| crystal | space group | functional | remark | result |
|---|---|---|---|---|
| single-layer α-In2Se3 (tetrahedral In down)/Ca2N interface | - | ML-r2SCAN+rVV10 with HSE06 band edges | this method failed a lab check | n-type barrier height 0.3 eV |
| Co4FeZr3 | P4/mmm | ML-r2SCAN | - | E_form -0.3 eV per atom |